These calculated values have been blurred a little, so none is exact.

Result for MoTe₂ monolayer on a Re (0001) electrode, approximate r2SCAN+rVV10 level, work of adhesion W_adh for rigid separation: about 1.13 J m⁻².
Using approximate DFT (r2SCAN), we find that the work of adhesion W_ad for rigid separation for crystalline W on amorphous HfO2 with 2 O/nm² between them (remark: a learned potential made the glass) is about 3.03 J m⁻².
Result for ZrSe₃ monolayer on a Ru (11-20) electrode (remark: the sheet didn't stay whole), approximate r2SCAN+rVV10 level, work of adhesion W_adh for rigid separation: 3.08 J m⁻².
The short answer is that the approximate DFT (r2SCAN) work of adhesion W_ad for rigid separation for amorphous HfSiO₄ covered by Al₃Ir (remark: a learned potential made the glass) is about 1.01 J m⁻².
Property: work of adhesion W_adh for rigid separation; system: HfSe₂ monolayer on a TiTe₂ electrode; approximate r2SCAN+rVV10 value: 0.36 J m⁻².
The approximate r2SCAN+rVV10 number for the work of adhesion W_adh for rigid separation of TiS₃ monolayer on a Td-MoTe₂ electrode is about 0.53 J m⁻².
In approximate DFT (r2SCAN), the work of adhesion W_ad for rigid separation associated with amorphous HfO₂ covered by crystalline Hf₃YC₄, interfacial oxygen 4.5 nm⁻² (remark: a learned potential made the glass) is 3.70 J m⁻².
System: crystalline Os on amorphous Al2O3 (remark: a learned potential made the glass); functional: approximate DFT (r2SCAN); work of adhesion W_ad for rigid separation: about 0.84 J m⁻².
Going by approximate DFT (r2SCAN), the work of adhesion W_ad for rigid separation for amorphous HfO₂ covered by crystalline NbAlN₂, interfacial oxygen 7 nm⁻² (remark: a learned potential made the glass) should be about 4.79 J m⁻².
In the case of amorphous ZrO₂ covered by crystalline NbZrC₂ (remark: a learned potential made the glass), the work of adhesion W_ad for rigid separation from approximate DFT (r2SCAN) is 1.8 J m⁻².
